These calculated values have been blurred a little, so none is exact.

For Si on Ga's site next to interstitial H in zinc-blende GaAs (F-43m), the trap depth E$_{c}$ − E$_{t}$ (2+/0) at the approximate DFT-HSE06 level of theory is about 0.90 eV.
What does approximate r2SCAN+rVV10 with HSE06 band edges give for the conduction band offset of Co$_{3}$O$_{4}$ with respect to AlGaAs$_{2}$ of a Fd-3m cobalt(II,III) oxide (110)/P-4m2 AlGaAs$_{2}$(112) [zincblende (110)] stack? -0.17 eV.
For an interfacial Te_Ge or Te_Si defect in the Ge/Si(001) heterostructure (1.69 x 10^14 cm^-2), the partitioning energy (bulk Ge minus bulk Si) at the approximate DFT-HSE06 level of theory is about 0.16 eV.
This section concerns a hafnium-on-zirconium substitution next to a lanthanum-on-zirconium substitution in monoclinic zirconia (P2$_{1}$/c), whose acceptor ionization energy (0/−) in approximate DFT-r2SCAN is about -0.1 eV.
In approximate DFT-HSE06, the donor ionization energy (+/0) associated with a phosphorus-on-silicon substitution next to a vacancy on the oxygen sublattice in α-quartz silica (P3$_{2}$21) is 2.51 eV.
This section concerns W$_{\mathrm{i}}$ migration in β-gallium oxide (net charge +6) (remark: r2SCAN's barrier changed by +0.30 eV from the smaller supercell to the larger, so it may not be converged in the cell's size; The r2SCAN search in 90 sites also met a path whose top is at only about 1.7 eV), whose activation barrier for migration along the (2 0 -1) plane (upper bound) in approximate DFT-r2SCAN is 3.3 eV.
